Estimates from a network trained on simulations for possibly hypothetical materials

Crystal & Space group & Functional & Reflectance at 633 nm [%] \\
\hline
FeSb2IrPt3Rh2 & Cmcm, No. 63 & ML-DFT (r2SCAN) & 60.0 \\
Ba4Au3Sn & Pmm2 & ML-DFT (r2SCAN) & 47.0 \\
Ni5MnS & P4/mmm & ML-DFT (r2SCAN) & 62.6 \\
AsSc2Au3 & P4/mmm & ML-DFT (r2SCAN) & 51.1 \\
La14Mg3P12Rh14Au18 & I-4m2, No. 119 & ML-DFT (r2SCAN) & 49.7 \\
Sn4ZrAuP2 & R3m, No. 160 & ML-DFT (r2SCAN) & 61.8 \\
ScNa5Ag6 & Immm & ML-DFT (r2SCAN) & 73.2 \\
La3AuAg & C2/m & ML-DFT (r2SCAN) & 64.3 \\
ScMgPb & P-62m, No. 189 & ML-DFT (r2SCAN) & 54.1 \\
Sn13Al3 & Amm2, No. 38 & ML-DFT (r2SCAN) & 69.0 \\
Sr2Mg3SnGe4 & P-3 & ML-DFT (r2SCAN) & 46.1 \\
Mg3Fe14Co5Si6Ni3 & I-43m, No. 217 & ML-DFT (r2SCAN) & 56.1 \\
Ba7Sr5 & C2/m, No. 12 & ML-DFT (r2SCAN) & 63.4 \\
La2YIn3 & P4/mmm, No. 123 & ML-DFT (r2SCAN) & 60.7 \\
La2AgV6 & Fm-3m, No. 225 & ML-DFT (r2SCAN) & 57.7 \\
Ni2In2Sn & P-3m1 & ML-DFT (r2SCAN) & 55.9 \\